Neural-network predictions for real and hypothetical materials (not calculations)

Crystal & Space group & System & Functional & Remark & Result \\
\hline
Gd5Sn3O & I4/mcm & - & ML-r2SCAN meta-GGA & - & formation energy from the elements -1.38 eV/atom \\
ZnSO4·H2O & P-1, no. 2 & - & ML-r2SCAN and HSE06 & - & εs 6.7 \\
amorphous SiYON (34.8 at.% Si, 4.3 at.% Y, 30.4 at.% O and 30.4 at.% N) & - & - & ML-r2SCAN+rVV10 & a learned potential made the glass & ΔE_form -2.03 eV/atom \\
C12H6O3 & C2/c, no. 15 & (010) surface plane, from the bulk band edges & ML-HSE06 hybrid DFT & - & ionization potential (IP) 6.09 eV \\
Pr2InSn2 & P4/mbm & - & ML-r2SCAN meta-GGA & - & electrical resistivity at 300 K 53 μΩ cm \\
ThAg2TeO6 & R3, no. 146 & - & ML-r2SCAN meta-GGA & - & mh* 4.7 m0 \\
Lu2IBr9 & P1 & - & ML-HSE06 hybrid DFT & - & predicted E_gap 2.85 eV \\
MgSe/GaAs0.5Sb0.5 heterojunction, coherently strained to (001)-oriented GaAs & - & - & ML-HSE06 with spin–orbit coupling & this method failed a lab check & valence-band edge of the first layer above that of the second layer -2.31 eV \\
Ta2CO & P6_3/mmc, no. 194 & - & ML-r2SCAN meta-GGA & - & formation energy from the elements -1.27 eV/atom \\
Fe17Ti2 & R-3m, no. 166 & (0001) surface plane & ML-r2SCAN meta-GGA & - & E_ads(H) from r2SCAN -0.72 eV \\
amorphous ScZrON (35.2 at.% Sc, 9.9 at.% Zr, 19.2 at.% O and 35.7 at.% N) & - & - & ML-r2SCAN+rVV10 & a learned potential made the glass & ΔE_form -2.46 eV/atom \\
Mo2Ta5 & C2/m, no. 12 & (100) surface plane & ML-r2SCAN meta-GGA & - & surface energy σ 3.02 J m-2 \\
OsNiTaZr & Pmmm, no. 47 & - & ML-r2SCAN meta-GGA & - & free-carrier plasma frequency 4.63 eV \\
Nb3Sc/SiO2 & - & - & ML-r2SCAN meta-GGA & a learned potential made the glass; this method failed a lab check & EWF 3.55 eV \\
Au(111) on LaScO3(001) (orthorhombic perovskite structure) & - & - & ML-r2SCAN+rVV10 with HSE06 band edges & - & electron Schottky barrier 3.26 eV \\
Au-Hf-Fe glass (12 at.% Hf and 9 at.% Fe, balance Au) & - & - & ML-r2SCAN meta-GGA & a learned potential made the glass & ΔE_form -0.21 eV/atom \\